Estimates, from a fitted model

# ML-estimated band gap energy [eV]; ML-estimated compression modulus [GPa]; ML-estimated atomic volume [Å³]; ML-estimated Debye temperature [K]
monoclinic Ba₃Mn₂P₄ (P2₁/c, monoclinic), 0.62 46.4 26.2 269
SnLa₁.₅Ga₀.₅MnS₅, 1.74 56 22.9 262
K0.2Rb0.8HoS2, 3.85 46.3 26.8 269
Rb0.8K0.2Cl, 8.06 17.0 35.0 177
KAlSiS4, 4.33 22.6 24.7 272
Ni0.1S1.9Ru0.9 (Pa-3), 1.12 181 14.73 512
CuFeS₁.₈Te₀.₂, 0.40 70 18.68 293
Sn0.94Ge0.06I2, 2.28 18.7 38.5 118
silver cadmium iodide (Ag₂CdI₄), 3.06 12.9 36.6 91.0
Li0.95Ag0.05InI4O12 (P-1), 3.99 32.0 14.96 239
monoclinic Cr₂.₈₂Co₀.₁₈O₄ (C2/m, monoclinic), 2.72 210 9.90 638
V₂PdO₀.₆S₅.₄, 0.65 42.1 17.97 267
InI2.4H0.6, 2.14 12.7 35.8 108
KGeIO₆, 3.96 56 14.55 348
Ba8Fe10B12O41, 2.36 83 12.68 384
K0.95Cs0.05SrNb2O6F, 3.51 73 14.94 384